Calculated results with some random noise added

approximate hybrid DFT (HSE06) predicts that C on Si's site next to interstitial O in 4H-SiC (space group P63mc) (remark: C_Si–O_i can rearrange into a lower defect) has a binding energy of the complex (neutral pair from neutral constituents, positive = bound) of 0.45 eV.

approximate hybrid DFT (HSE06) gives interstitial Fe complexed with a substitutional C dopant in Si a binding energy of the complex (neutral pair from neutral constituents, positive = bound) of 0.47 eV.

approximate hybrid DFT (HSE06) gives Ba on Hf's site next to Ca on Hf's site in monoclinic HfO2 (space group P21/c) a binding energy of the complex ((Ba_Hf-Ca_Hf)^-4 from Ba_Hf^-2 + Ca_Hf^-2, positive = bound) of -0.76 eV.

approximate hybrid DFT (HSE06) predicts that Ga on As's site next to In on Ga's site in zinc-blende GaAs (space group F-43m) has a binding energy of the complex ((Ga_As-In_Ga)^+1 from Ga_As^+1 + In_Ga^0, positive = bound) of -0.08 eV.